Machine-learning estimates, not calculations

Q: What does ML-estimated r2SCAN+rVV10 give for Mg(0001) [P63/mmc] on top of Zn2PN3(100) [Cmc21] (remark: this method failed a lab check: work of separation)?
A: The W_sep is 1.3 J m⁻².

Task: estimate the ML-estimated r2SCAN+rVV10 result for HfRu(110) [Pm-3m] on top of Sc3InN(110) [Pm-3m].
Answer: W_sep 2.72 J m⁻²

Q: What does ML-estimated r2SCAN+rVV10 give for Fm-3m ScB12(111) on Pm-3m SrMnO3(111) (remark: this method failed a lab check: work of separation)?
A: The W_sep is 3.35 J m⁻².

Q: What does ML-estimated r2SCAN+rVV10 give for P4/mmm CoPt(001) on Pnma BaCO3(101) (remark: this method failed a lab check: work of separation)?
A: The W_sep is 0.78 J m⁻².